Surrogate-model predictions

compound & functional & remark & work of separation W$_{sep}$ [J/m2] \\
\hline
I41/amd Mo2N(001) on Pm-3m Fe4N(100) & estimated r2SCAN+rVV10 & - & 4.2 \\
Nb$_{2}$B$_{3}$(111) [Cmcm] covered by Ti$_{2}$O(0001) [P-3m1] & estimated r2SCAN+rVV10 & - & 4.64 \\
ZrGe$_{2}$(001) [Cmcm] covered by ScSi(001) [Cmcm] & estimated r2SCAN+rVV10 & - & 2.04 \\
Rh$_{2}$S$_{3}$(001) [Pbcn] covered by FeSe$_{2}$(010) [Pnnm] & estimated r2SCAN+rVV10 & - & 1.36 \\
ThN(100) [Fm-3m] covered by SrMg(110) [Pm-3m] & estimated r2SCAN+rVV10 & - & 1.15 \\
AlF$_{3}$(10-14) [R-3c] covered by ScAl$_{3}$(100) [Pm-3m] & estimated r2SCAN+rVV10 & this method failed a lab check: work of separation & 0.78 \\
Ta$_{2}$C(01-11) [P-3m1] covered by Co$_{2}$Si(001) [Pnma] & estimated r2SCAN+rVV10 & - & 3.98 \\
MnO$_{2}$(100) [P4$_{2}$/mnm] covered by CoSi(100) [P2$_{1}$3] & estimated r2SCAN+rVV10 & this method failed a lab check: work of separation & 2.03 \\
PtCoO$_{2}$(0001) [R-3m] covered by Y$_{5}$Ge$_{3}$(10-10) [P6$_{3}$/mcm] & estimated r2SCAN+rVV10 & - & 5.37 \\
Nb(110)/NiSi$_{2}$(110) & estimated r2SCAN+rVV10 & this method has passed no lab check, and failed one on pairs that react & 3.87 \\
LiC(011) [Immm] covered by Pd$_{3}$Te$_{2}$(010) [Cmcm] & estimated r2SCAN+rVV10 & this method failed a lab check: work of separation & 0.94 \\
CaCO$_{3}$(0001) [R-3c] covered by Ir$_{2}$P(111) [Fm-3m] & estimated r2SCAN+rVV10 & this method failed a lab check: work of separation & 0.58 \\
MoN(10-10) [P6$_{3}$mc] covered by Fe(110) [Im-3m] & estimated r2SCAN+rVV10 & - & 4.2 \\
Dy$_{2}$O$_{2}$Te(103) [I4/mmm] covered by PbTiO$_{3}$(100) [P4mm] & estimated r2SCAN+rVV10 & - & 1.67 \\
HfSi(001) [Pnma] covered by LaPt$_{2}$(110) [Fd-3m] & estimated r2SCAN+rVV10 & - & 2.98 \\
BaMg$_{2}$Bi$_{2}$(0001) [P-3m1] covered by PdAs$_{2}$(111) [Pa-3] & estimated r2SCAN+rVV10 & this method failed a lab check: work of separation & 1.41 \\
RuSi(100) [P2$_{1}$3] covered by Pd(110) [Fm-3m] & estimated r2SCAN+rVV10 & this method failed a lab check: work of separation & 3.71 \\
Pd(110) [Fm-3m] covered by YMg(110) [Pm-3m] & estimated r2SCAN+rVV10 & - & 4.54 \\
Cu(111)/N-ended Ti$_{3}$AlN(001) & estimated r2SCAN+rVV10 & this method has passed no lab check, and failed one on pairs that react & 2.57 \\
Bi$_{2}$SiO$_{5}$(100) [Cmc2$_{1}$] covered by InF$_{3}$(01-12) [R-3c] & estimated r2SCAN+rVV10 & - & 1.58 \\
ZrOS(100) [P2$_{1}$3] covered by Co$_{3}$O$_{4}$(100) [Fd-3m] & estimated r2SCAN+rVV10 & - & 3.02 \\
InTe(100) [Fm-3m] covered by BaNb$_{4}$O$_{6}$(001) [P4/mmm] & estimated r2SCAN+rVV10 & - & 1.18 \\
BiVO$_{4}$(010) [C2/c] covered by NdZn(100) [Pm-3m] & estimated r2SCAN+rVV10 & this method failed a lab check: work of separation & 2.7 \\
ZnSe(110) [F-43m] covered by TiW(111) [Fd-3m] [bcc (111)] & estimated r2SCAN+rVV10 & this method failed a lab check: work of separation & 2.41 \\
BaTiO$_{3}$(110) [P4mm] covered by Nb$_{3}$Si$_{2}$(110) [P4/mbm] & estimated r2SCAN+rVV10 & this method failed a lab check: work of separation & 2.13 \\
Sn(110) [I4$_{1}$/amd] covered by LaRh$_{2}$(110) [Fd-3m] & estimated r2SCAN+rVV10 & - & 2.83 \\
Fm-3m CaO(100) on R-3m MgCN2(01-12) & estimated r2SCAN+rVV10 & - & 0.8 \\
Li$_{3}$Sb(111) [Fm-3m] covered by MgAg(111) [Pm-3m] & estimated r2SCAN+rVV10 & this method failed a lab check: work of separation & 1.35 \\
PbTiO$_{3}$(100) [P4mm] covered by YPt$_{3}$(110) [Pm-3m] & estimated r2SCAN+rVV10 & this method failed a lab check: work of separation & 2.03 \\
W(110)/Mo$_{2}$N(001) & estimated r2SCAN+rVV10 & this method has passed no lab check, and failed one on pairs that react & 4.49 \\
NbIr(101) [P4/mmm] covered by NbSb$_{2}$(10-1) [C2/m] & estimated r2SCAN+rVV10 & - & 2.57 \\
P42/mnm RuO2(110) on P63/mmc Li3P(10-10) & estimated r2SCAN+rVV10 & this method failed a lab check: work of separation & 1.73 \\